# Learned estimates of DFT results for known or invented materials

Task: estimate the ML-r2SCAN+rVV10 result for monoclinic BaSr₂Y₂UAs₆ (C2/m).
Answer: electron band mass 9.8 m_0